Estimated by a model fitted to DFT

Crystal, Symmetry, System, Method, Result
monoclinic HfO2, -, lanthanum incorporated on the hafnium sublattice next to indium incorporated on the hafnium sublattice, ML-HSE06 hybrid DFT, "pairing energy (neutral defects, > 0 is attractive) 1.25 eV"
monoclinic ZrO2, -, germanium incorporated on the zirconium sublattice next to arsenic incorporated on the zirconium sublattice, ML-estimated HSE06 hybrid DFT, "pairing energy (As_Zr′ + Ge_Zr^{×} -> (As_Zr-Ge_Zr)′, > 0 is attractive) 0.34 eV"
SiC, F-43m, "Au migration by the vacancy mechanism, 3C, on C's site, paired with a vacancy of C, charge -1", surrogate r2SCAN meta-GGA, migration barrier 5.04 eV
GaN, -, "S_i migration, q=-2", ML-estimated r2SCAN meta-GGA, migration barrier 1.5 eV